Approximate values from a learned model:

Calculations on AgCu2AsO4 (P-42c, #112) with ML-DFT (r2SCAN) yield a G of 17.8 GPa. With ML-DFT (r2SCAN), we obtain for Ni2MnHg (Fm-3m) (remark: without LO-TO splitting) a highest-frequency Γ mode without LO–TO splitting of 226 cm-1.